* Ta(110) on HfN(110) (rock salt structure): ML-r²SCAN+rVV10 (remark: this method failed a lab check) interfacial cleavage energy 4.21 J/m^2
* Fe3Mg2Ni2Pt10Zr3 [P4/mmm]: ML-r2SCAN meta-GGA shear modulus G 85 GPa
* bismuth dioxide(001) [C2/m], from the bulk band edges: ML-r2SCAN meta-GGA ionization energy 6.09 eV
* KO3Pu [P-1]: ML-r2SCAN meta-GGA bulk elastic modulus 61 GPa
* Ge in hcp Co at 750 K: ML-r2SCAN meta-GGA intergranular segregation free energy -0.28 eV
* Cu2Ni4Zr7 [C2/m]: ML-r2SCAN meta-GGA bulk elastic modulus 133 GPa
* As16Ba3S4Sc32 [I4mm]: ML-r2SCAN meta-GGA formation energy -1.30 eV per atom
* F12Ir2Li3Na3 [Ia-3d]: ML-r²SCAN, quasi-harmonic to first order αV/3 at room temperature (r2SCAN) 26.5 10⁻⁶/K
* FeLaP2Pt [I-4m2]: ML-r2SCAN meta-GGA bulk elastic modulus 108 GPa
* TiGeSb6Te12 [P3m1]: ML-GW (G0W0 from r²SCAN) predicted energy band gap 0.64 eV
* AlCa5NbO25Si5Ti3 [P-1]: ML-HSE06 hybrid DFT high-frequency relative permittivity 3.55
* Fr2HfPo2 [C2/m]: ML-HSE06 hybrid DFT predicted energy band gap 0.62 eV